These calculated values have been blurred a little, so none is exact.

The short answer is that the approximate r2SCAN dopant energy at the interface relative to that in bulk Si₀.₇₅Ge₀.₂₅ for substitutional S on Ge or Si sites at the Si₀.₇₅Ge₀.₂₅/Si(001) interface (1.69×10¹⁴ per cm²) (remark: the alloy is an ordered stand-in) is about 0.02 eV.
Result for Ta diffusing interstitially in zircon-type ZrSiO₄ (q = +5), approximate r2SCAN level, migration energy along [0 0 1]: about 2.1 eV.
Approximate r2SCAN puts the binding energy between a solute atom and a vacancy (positive if favourable) for v_{Al}-mediated Si_{Al} diffusion in Al at about 0.06 eV.
Approximate HSE06 predicts the binding energy of the complex (positive means attraction) for EF at the CBM for vanadium incorporated on the Si sublattice adjacent to F at an interstitial site in 4H-SiC to be 0.51 eV.
In the case of C incorporated on the O sublattice in cassiterite (SnO₂), the metastable charge-state transition level (+3/+2) referenced to the VBM from approximate HSE06 is 1.26 eV.
Turning to Ta on Hf's site next to interstitial H in monoclinic HfO2 (P21/c), the approximate HSE06 binding energy of the complex (positive means attraction) for neutral defects amounts to about 2.77 eV.
Our approximate r2SCAN estimate of the binding energy between a solute atom and a vacancy (positive if favourable) for Cr migration by the vacancy mechanism in Nb (Im-3m, bcc, on Nb's site, paired with a vacancy of Nb) is 0.1 eV.
The charge-state transition level (+1/0) under the CBM obtained with approximate HSE06 for a missing In atom in bixbyite In₂O₃ (remark: the host may rearrange around v_In(+1)) is 2.16 eV.
With exchange and correlation described by approximate HSE06, the migration energy (Em) for three-dimensional transport for Li diffusing interstitially in zinc-blende BN (q = +1) is about 1.15 eV.
Here the ideal work of separation (W_sep) for P6₃/mmc thulium (0001) deposited on Pm-3n tungsten (111) is given by approximate r2SCAN+rVV10 as 4.2 J m-2.
Property: hole barrier height; system: a film of I4/mcm Pt₃Ge (101) on R-3c aluminum fluoride (0001) (remark: this method failed a lab check: a barrier's change between two metals on one substrate); approximate r2SCAN+rVV10 with HSE06 band edges value: 5.56 eV.
